Surrogate-model predictions

According to ML-HSE06, the Ti_Hf substitutional defect with the H_i defect as its nearest neighbour in monoclinic HfO2 has a binding energy associated with Ti_Hf(0) + H_i(+1) → Ti_Hf–H_i(+1) of 0.2 eV.